Estimated by a model fitted to DFT

A nearest-neighbor B$_{C}$–N$_{i}$ pair in 4H-SiC (space group P6$_{3}$mc) was studied in ML-estimated DFT-HSE06, where its binding energy for neutral defects (positive means attraction) equals 2.21 eV.

A nearest-neighbor P$_{O}$–Si$_{Al}$ pair in sapphire (Al$_{2}$O$_{3}$) was studied in ML-DFT-HSE06 (remark: shallow levels aren't counted), where its donor level (0/1+) below E$_{c}$ equals 5.05 eV.

Within estimated DFT-HSE06, Ge on Al's site next to P on N's site in wurtzite AlN (space group P63mc) is found to have a binding energy for neutral defects (positive means attraction) of 0.91 eV.

Within estimated DFT-HSE06, a nearest-neighbor Ba$_{Zr}$–Ge$_{Zr}$ pair in baddeleyite (ZrO$_{2}$) is found to have a binding energy for E$_{F}$ = E$_{v}$ + E$_{g}$/2 (positive means attraction) of 0.92 eV.

Co$_{i}$ diffusion in HfO$_{2}$ (space group Pca2$_{1}$) (polar orthorhombic, singly positive) was studied in surrogate DFT-HSE06, where its migration barrier equals 2.03 eV.

Within ML-estimated DFT-HSE06, K on Zr's site next to Mg on Hf's site in HfZrO4 (space group Pc) (an ordered alloy) (remark: shallow levels aren't counted) is found to have an acceptor level (1-/0) above E$_{v}$ of 1.12 eV.

Within ML-estimated DFT-HSE06, interstitial F next to interstitial Si in diamond cubic Si (space group Fd-3m) (remark: shallow levels aren't counted) is found to have a transition level (1-/1+) above E$_{v}$ of 0.96 eV.

Within estimated DFT-HSE06, C on O's site next to a vacancy of Ga in β-Ga2O3 (space group C2/m) (remark: shallow levels aren't counted) is found to have a transition level (1+/3+) above E$_{v}$ of 2.51 eV.

A nearest-neighbor As$_{Ga}$–Mn$_{i}$ pair in GaN was studied in estimated DFT-HSE06 (remark: shallow levels aren't counted), where its triple donor level (2+/3+) above E$_{v}$ equals 1.17 eV.

Within estimated DFT-HSE06, a nearest-neighbor La$_{Ga}$–Ti$_{Ga}$ pair in GaAs is found to have a binding energy for E$_{F}$ = E$_{v}$ + E$_{g}$/2 (positive means attraction) of 0.15 eV.

Within ML-predicted DFT-HSE06, a nearest-neighbor Ga$_{La}$–Cu$_{i}$ pair in A-type La$_{2}$O$_{3}$ (remark: shallow levels aren't counted) is found to have a transition level (1-/1+) above E$_{v}$ of 4.13 eV.

Mo$_{i}$ diffusion in HfSiO$_{4}$ (space group I4$_{1}$/amd) (zircon-type, triply positive) was studied in surrogate DFT-r2SCAN, where its migration barrier equals 1.06 eV.

Within ML-DFT-HSE06, Co$_{i}$ diffusion in Y$_{2}$O$_{3}$ (space group Ia-3) (bixbyite, net charge 0) is found to have a migration barrier of 0.84 eV.

Within ML-estimated DFT-HSE06, Al on Si's site next to Te on O's site in alpha-quartz SiO2 (space group P3221) (remark: shallow levels aren't counted) is found to have a donor level (0/1+) below E$_{c}$ of 5.26 eV.

A nearest-neighbor Ag$_{B}$–Ni$_{B}$ pair in BN (space group F-43m) was studied in estimated DFT-HSE06 (remark: shallow levels aren't counted), where its donor level (0/1+) above E$_{v}$ equals 0.57 eV.